Provenance: each value below was estimated by a machine-learned model emulating the named method, and none was calculated or measured. Some random noise has been added.

Turning to Au(111) in contact with RuO2(100) (rutile structure) across an interface containing 8.2 O atoms per square nanometre (remark: not checked against measurements), the ML-estimated r2SCAN work of separation (relaxed separated slabs minus the joined interface, per unit area, with the impurity on its preferred side) amounts to about 0.8 J/m².
Density functional theory with ML-estimated HSE06 puts the attachment energy (one extra neutral interstitial joining a neutral cluster, positive if bound) for the H_i defect bound to the vacancy-dopant cluster N4V in silicon at 1.6 eV.
The interface segregation energy (lowest-energy interface site minus semiconductor bulk site) that ML-estimated r2SCAN assigns to a single W interstitial at the interface between ZrSi2 (C49) and Si(110) (remark: an idealized interface) is about -3.0 eV.
Turning to the B2V cluster in germanium after capturing an extra Li atom between lattice sites, the ML-estimated HSE06 attachment energy (one extra neutral interstitial joining a neutral cluster, positive if bound) amounts to about 1.83 eV.
The entry for Cu(001) in contact with RuB2(110) (ruthenium diboride structure) across an interface containing 4.6e14 Cl atoms per square centimetre (remark: not checked against measurements) records the ML-estimated r2SCAN work of separation (relaxed separated slabs minus the joined interface, per unit area, with the impurity on its preferred side) as about 0.98 J/m2.
The predicted pair dissociation energy (energy needed to split the neutral pair into isolated neutral defects) for interstitial S as a nearest neighbour of the Sr_Si substitutional defect in SiGe, ordered as zinc blende (the real alloy is random), using ML-estimated HSE06, is 2.03 eV.
Question: For a single Mo interstitial and Li at a site normally held by Ge on neighbouring sites in Ge (Fd-3m), what is the binding energy (neutral pair relative to its separate neutral parts, positive if bound) in ML-estimated HSE06? Answer: about 2.1 eV.
Here the interface segregation energy for a single Mo interstitial at the interface of Gd on Si(001) (remark: an idealized interface) is given by ML-estimated r2SCAN as about -2.8 eV.
Going by ML-estimated r2SCAN+rVV10, the relaxed adhesion energy (work per area to split the interface, minimized over which surface keeps the impurity) for Mo(110) on Pd-ended PdCoO2(0001) (delafossite structure) with 7.3e14 Mg atoms per square centimetre trapped beneath the film (remark: this method has passed no lab check, and failed one on pairs that react) should be about 2.6 J/m².
For the first-neighbour pair formed by the Ag_i defect and W at an interstitial site in monoclinic HfO2, the neutral-pair binding energy (positive when the pair is more stable than its separate neutral parts) at the ML-estimated HSE06 level of theory is about -0.1 eV.
In this work, the pairwise binding energy for the N-on-S substitution and Si on the S sublattice in adjacent positions in the bulk 2H-WS2 lattice (remark: all defects neutral) at the ML-estimated HSE06 level is about 0.4 eV.
The short answer is that the ML-estimated HSE06 binding energy (separated minus paired, all defects neutral) for the Be-on-Ge substitution in the first coordination shell of interstitial Cu in SiGe is 1.8 eV.
Modelling the Al3Sc(111)-on-B-ended VB2(0001) (aluminium diboride structure) interface carrying 4.3e14 atoms/cm² of H (remark: not checked against measurements) with ML-estimated r2SCAN, one finds that the relaxed separation work (lower of the values for leaving the impurity on the film or on the substrate) is 2.38 J/m².
